{"formula": "tantalum silicon yttrium scandium oxynitride glass (Ta0.49Si0.25Y0.19Sc0.07O1.058N0.705)", "xc": "ML-r²SCAN", "remark": "a learned potential made the glass", "formation energy per atom (ΔE_f) [eV/atom]": -2.31}